Estimates, from a fitted model

Columns: ML-estimated volume per atom [Å³]; ML-estimated Young's modulus [GPa]; ML-estimated highest phonon frequency ω_max [cm⁻¹]; ML-estimated bulk modulus [GPa]
Li5Al3F14 10.11 93 699 59
Rb2Al2B2S7 25.1 28.0 924 19
SrRb2GeS4 28.2 30.4 413 25
Rb2SbSO4F3 17.68 25.2 1122 20
Na2SnAu2S4 24.2 23.1 381 22
H4Li4SNClTe 15.76 25.0 2503 17
RuOs4 13.91 635 224 390
Sm3ZnN 22.8 117 326 78
PrCPd 17.81 108 810 120
KRbTe 45.7 16.0 108 14
KGa(NH2)4 (No. 85) 10.38 36.3 3301 23
Rb6GdB3O9 (No. 14) 17.69 45.2 1230 45
La2Pb4SO10 17.15 60 938 52
GaH8O5N2Cl3 11.78 21.3 3328 17
Ba2ZnS2H2 21.6 62 1110 39
Li6AlTi3S14 18.76 57 510 41
Nd2Ir12As7 (P63/m) 16.12 204 286 210
Ba2GaSr3O6 17.18 113 554 90
YAgO2 16.37 92 599 120
O9H6I5P2S4 19.12 17.1 2621 13
Li2Ca(CS3)2 (No. 166) 20.3 31.9 1133 24
Ca5Co4Na2O12 11.50 148 644 130
Mn3H14S3N2O16 9.46 40.8 3236 34
Sm2TeSe2O13 14.89 72 955 59
CsNiC14O5F7 14.44 17.5 2027 13
RbCaBr3 35.0 23.3 207 18
Tl3AgAs4Se8 (No. 15) 26.5 30.8 253 25
Zn0.61Mn0.18Co0.27Fe1.94O4 (No. 227) 10.66 167 685 180
CsIn(NO3)4 15.01 23.8 1566 18
Ca3Zr2W3O16 12.38 139 888 120
BaAl2Cl8 28.6 18.8 492 15
MnFeHg 15.72 106 237 80